# Properties predicted by machine learning for known or invented materials

ML-HSE06 gives the W$_{\mathrm{Sb}}$ defect in Ga$_4$SbAs$_3$ in P$\bar{4}$3m (remark: further charges may be stable) a (0/-) CTL above the VBM of 0.34 eV.
ML-r2SCAN+rVV10 with HSE06 band edges gives the K$_{\mathrm{Na}}$ defect in potassium sodium phosphide (KNa$_2$P) in Pmmn (remark: further charges may be stable) a (0/-) CTL above the VBM of 1.48 eV.
ML-r2SCAN with HSE06 band edges predicts that the Mn$_{\mathrm{Si}}$ defect in niocalite Ca$_7$NbSi$_4$O$_{17}$F (remark: further charges may be stable) has a (0/-) CTL above the VBM of 3.28 eV.
ML-HSE06 predicts that the Vac$_{\mathrm{N}}$ defect in hafnium zirconium nitride (Hf$_2$ZrN$_4$) in Pnma (remark: further charges may be stable) has a (0/-) CTL above the VBM of 1.78 eV.
ML-HSE06 gives C on O's site in Ba2Sc2(B2O5)(BO3)2 in C2/c (remark: further charges may be stable) a (0/-) CTL above the VBM of 2.83 eV.
ML-r2SCAN with HSE06 band edges gives the Vac$_{\mathrm{S}}$ defect in Zn$_8$TlAl$_7$As$_8$S$_8$ in R3m (remark: further charges may be stable) a (0/-) CTL above the VBM of 1.32 eV.
ML-HSE06 predicts that the In$_{\mathrm{Tl}}$ defect in thallium indium tantalum sulfide (Tl$_2$InTaS$_5$) in I4/m (remark: further charges may be stable) has a (0/-) CTL above the VBM of 1.38 eV.
ML-DD-RSH-CAM gives the Mo$_{\mathrm{Tc}}$ defect in potassium pertechnetate in I4$_1$/a (remark: further charges may be stable) a (0/-) CTL above the VBM of 4.14 eV.
ML-HSE06 predicts that the Vac$_{\mathrm{Ba}}$ defect in intermetallic BaMg$_2$Bi$_2$ in P$\bar{3}$m1 (remark: further charges may be stable) has a (0/-) CTL above the VBM of 0.01 eV.
ML-DD-RSH-CAM gives the Li$_{\mathrm{Be}}$ defect in Be$_2$Ge$_2$As$_3$P in C2 (remark: further charges may be stable) a (0/-) CTL above the VBM of 0.01 eV.
ML-HSE06 predicts that the Vac$_{\mathrm{Ag}}$ defect in Ag$_2$In$_2$Te$_3$S in C2 (remark: further charges may be stable) has a (0/-) CTL above the VBM of 0.03 eV.
ML-HSE06 gives Co on Mg's site in MgIn2SnP4 in I-42m (remark: further charges may be stable) a (0/-) CTL above the VBM of 1.60 eV.